Li3InTe3 in Cmc2_1; ML-r2SCAN+rVV10; κL (avg., isotopically pure, 300 K, r2SCAN-BTE) 2.39 W m⁻¹ K⁻¹